Estimated by a model fitted to DFT

diamond cubic Si [Fd-3m], Al_Si-O_Si pair
functional: ML-HSE06
remark: shallow levels aren't counted
(+1/0) level measured from the valence band maximum: 0.61 eV

α-quartz SiO2, V_O-Be_i complex
functional: ML-predicted HSE06
complex binding energy for total charge -2: 1.02 eV

C-type Y2O3, Be substituting for Y next to N at an O site
functional: surrogate HSE06
remark: shallow levels aren't counted
(+2/+1) level measured from the valence band maximum: 2.19 eV

HfSiO4 [I41/amd], migration of interstitial Ru, zircon-type, charge +4
functional: ML-predicted HSE06
rate-limiting migration barrier: 1.56 eV

monoclinic HfO2, nearest-neighbour configuration of the V_Hf defect and La at a site normally held by Hf
functional: ML-HSE06
remark: shallow levels aren't counted
(0/-1) level measured from the valence band maximum: 1.12 eV

SnO [P4/nmm], mobile interstitial Cr carrying total charge +2, tetragonal
functional: estimated r2SCAN
activation energy for migration: 0.73 eV

monoclinic ZrO2 [P21/c], B-on-Zr substitution immediately neighbouring the Sn_Zr substitutional defect
functional: estimated HSE06
remark: shallow levels aren't counted
location of ε(+2/+1) above the valence band edge: 0.49 eV

wurtzite GaN, vacancy of Ga next to interstitial N
functional: ML-predicted HSE06
binding energy (positive if they attract) (between neutral defects): 4.8 eV